Approximate values from a learned model for real and hypothetical materials.

At the ML model of the study of adsorption in HSE06+D4 (starting from r²SCAN's structures) level, BeNd₂O₄(001) surface (space group Pnma) shows an energy of adsorption of oxygen from D4-corrected HSE06 of 2.09 eV.
At the ML-RPBE level, the (114) surface of RbNi4In8 (space group I4/mmm) shows a RPBE-calculated oxygen adsorption energy ΔE_O* of 0.27 eV.
At the ML-RPBE level, the (010) surface of PdS2 (space group Pnnm) shows a RPBE-calculated carbon adsorption energy ΔE_C* of 3.90 eV.
According to ML-RPBE, Zn₃Ga₄Al₂(11-20) surface (space group P3m1) has a N₂ adsorption energy (RPBE) of -0.09 eV.
At the ML model of the study of adsorption in HSE06+D4 (starting from r²SCAN's structures) level, MgGd₄C₂N₃(0001) surface (space group R-3m) shows an energy of adsorption of hydrogen from D4-corrected HSE06 of -1.06 eV.
According to ML-RPBE, Ru₂As(131) surface (space group Cmc2₁) has a RPBE-calculated nitrogen adsorption energy ΔE_N* of -0.39 eV.
At the ML-RPBE level, Y₂Mn₃Si₄(100) surface (space group P2₁/c) shows a RPBE-calculated hydrogen adsorption energy ΔE_H* of -0.44 eV.
According to an ML model of the study of adsorption in HSE06+D4 (starting from r²SCAN's structures), La₄AgGeN(021) surface (space group Cmcm) has an energy of adsorption of nitrogen from D4-corrected HSE06 of -1.94 eV.
At the ML model of the study of adsorption in HSE06 (starting from r²SCAN's structures) level, NiPdSi(201) surface (space group Pnma) shows a CO adsorption energy (HSE06) of -1.45 eV.
According to an ML model of the study of adsorption in HSE06 (starting from r²SCAN's structures), Zr₂InN MAX phase(0001) surface has an OH adsorption energy (HSE06) of -2.73 eV.
According to an ML model of the study of adsorption in HSE06+D4 (starting from r²SCAN's structures), NiPt₃(310) surface (space group Pm-3m) has a HSE06-D4 adsorption energy of CO of -2.06 eV.
At the ML-r2SCAN meta-GGA level, the (20-1) surface of Cu3In3Ta2S8 (space group C2) shows a ΔE_ads(H₂O) at the r²SCAN level of -0.75 eV.
According to ML-r2SCAN meta-GGA, MgRu(211) surface (space group I4₁22) has a ΔE_H* (r2SCAN) of -0.88 eV.
At the ML model of the study of adsorption in HSE06+D4 (starting from r²SCAN's structures) level, the (001) surface of Lu2Mn3GePd3Rh3 (space group C2/m) shows a HSE06-D4 adsorption energy of CO of -1.95 eV.
At the ML-r2SCAN meta-GGA level, the (01-12) surface of Tb2MnPd3 (space group R-3m) shows a ΔE_ads(H₂O) at the r²SCAN level of -0.98 eV.
At the ML model of the study of adsorption in HSE06+D4 (starting from r²SCAN's structures) level, Ru₂ZrSi(110) surface (space group Fm-3m) shows a HSE06-D4 adsorption energy of CO of -2.66 eV.
At the ML model of the study of adsorption in HSE06 (starting from r²SCAN+rVV10's structures) level, LuAgZn₂Te₄(01-12) surface (space group R3m) shows a ΔE_S* (HSE06) of 0.10 eV.
At the ML model of the study of adsorption in HSE06+D4 (starting from r²SCAN's structures) level, Sc₄Mo₂Sn₃C₃(10-1) surface (space group C2/c) shows a HSE06-D4 adsorption energy of NH₃ of -1.27 eV.
According to an ML model of the study of adsorption in HSE06 (starting from r²SCAN's structures), BeSi₃Ni₂B₂As₈(001) surface (space group P-1) has a ΔE_H* (HSE06) of -0.48 eV.
According to an ML model of the study of adsorption in HSE06+D4 (starting from r²SCAN's structures), TbTi₂Ga₄(101) surface (space group I4/mmm) has an energy of adsorption of fluorine from D4-corrected HSE06 of -1.75 eV.
At the ML-RPBE level, the (001) surface of Ni3Fe4Ge (space group I4/mmm) shows a RPBE-calculated oxygen adsorption energy ΔE_O* of -0.23 eV.
According to an ML model of the study of adsorption in HSE06+D4 (starting from r²SCAN's structures), the (10-11) surface of Mg6Zr2C (space group R-3m) has a HSE06-D4 adsorption energy of OH of -2.09 eV.
At the ML-RPBE level, Ca₄LaY₃Se₈(11-23) surface (space group R-3m) shows a RPBE-calculated hydrogen adsorption energy ΔE_H* of 0.04 eV.
According to ML-r2SCAN meta-GGA, Hf₅ZrC₆(010) surface (space group C2/m) has a ΔE_F* (r2SCAN) of -2.20 eV.
At the ML model of the study of adsorption in HSE06 (starting from r²SCAN's structures) level, Ga₂HgGeSi₄(101) surface (space group I-4) shows a CO adsorption energy (HSE06) of -0.61 eV.
At the ML-RPBE level, the (201) surface of V6BP (space group Pm-3) shows a RPBE-calculated hydrogen adsorption energy ΔE_H* of -0.93 eV.
At the ML model of the study of adsorption in HSE06 (starting from r²SCAN's structures) level, the (111) surface of Zr4AgSe2 (space group I4/mmm) shows a ΔE_S* (HSE06) of -3.36 eV.
According to ML-RPBE, CeIr₃Sn₂(10-10) surface (space group P6mm) has a CO adsorption energy (RPBE) of -2.01 eV.
At the ML-r2SCAN meta-GGA level, Sr₂FeCrO₅(010) surface (space group Pmc2₁) shows a ΔE_ads(CO) at the r²SCAN level of -0.96 eV.
At the ML-RPBE level, TiGa(110) surface (space group P4/mmm) shows an OH adsorption energy (RPBE) of -0.90 eV.
At the ML model of the study of adsorption in HSE06 (starting from r²SCAN's structures) level, NdRe₂Si₂Zn(110) surface (space group P4/mmm) shows a ΔE_S* (HSE06) of -2.53 eV.
According to ML-RPBE, the (112) surface of Ti3In5 (space group Cmmm) has a RPBE-calculated nitrogen adsorption energy ΔE_N* of -1.71 eV.